Surrogate-model predictions (not simulated directly):

C12H12Dy2N2O16 (P-1, #2) | ML-r2SCAN+rVV10 | C66: 18.5 GPa
BaBiAgSe3 (P21/m, #11) | ML-r2SCAN + spin-orbit coupling | VB spin splitting: 0.00 meV
NaSb3F10 (P63, #173) | ML-r²SCAN | maximum harvesting FOM (e31,f)²/(ε_0ε_r): 0.28 GPa
CaGa2P2O7 (R32, #155) | ML-r²SCAN | longitudinal piezoelectric d constant maximised over direction: 1.3 pC/N
BaScAgS3 (Cmcm, #63) | ML-r2SCAN+rVV10 and r2SCAN | infrared intensity IIR of the strongest IR-active phonon: 992 km/mol
Ca2GaF7 (P21/c, #14) | ML-r2SCAN shifted to the HSE06 gap | ideal solar cell efficiency for a 0.5 μm thick absorber with direct absorption only: 0.0 %
amorphous Bi46Si39Al15 oxide | ML-r2SCAN+rVV10 (remark: a learned potential made the glass) | average bond length: 1.998 Å
Y2ZnS4 (Pnma, #62), aluminum substitutional on zinc, in the growth that favours it most | ML-r2SCAN with HSE06 band edges (remark: further charges may be stable) | E_f(q = 0, EF = E_VBM): 0.77 eV